crystal & space group & functional & spin polarisation of current [%] \\
\hline
Rh2FeGe & Fm-3m & ML-DFT (r2SCAN) & 62 \\
InMn₇N₂ & P4/mmm, No. 123 & ML-DFT (r2SCAN) & 9 \\
Sc6RuSi2 & P-62m & ML-DFT (r2SCAN) & 13 \\
ZrRuCoSn & Pmmm & ML-DFT (r2SCAN) & 38 \\
Ir₁₂MnCr₃ & P4/mmm, No. 123 & ML-DFT (r2SCAN) & 20 \\
Hf4Ru3W & I4/mmm & ML-DFT (r2SCAN) & -2 \\
OsNiO₄ & I4₁md, No. 109 & ML-r2SCAN+U & 6 \\
Rh2V & P63/mmc & ML-DFT (r2SCAN) & 1 \\
V8MnMg3 & P4/mmm & ML-DFT (r2SCAN) & 6 \\
Pt₁₁Pd₄Ni₅Cr & Fmmm, No. 69 & ML-DFT (r2SCAN) & 13 \\
MnNiGe2 & I4/mmm & ML-DFT (r2SCAN) & 22 \\
Zr9Ni3SeS3O2 & I-4m2 & ML-DFT (r2SCAN) & 3 \\
PaV10Ir8Pt5 & P-3 & ML-DFT (r2SCAN) & -4 \\
Ni₁₄MoAl & P4/mmm, No. 123 & ML-DFT (r2SCAN) & 27 \\
NiFe₃Sn₂ & R3̄m, No. 166 & ML-DFT (r2SCAN) & 58 \\
YIr2Fe9 & R-3m & ML-DFT (r2SCAN) & 55 \\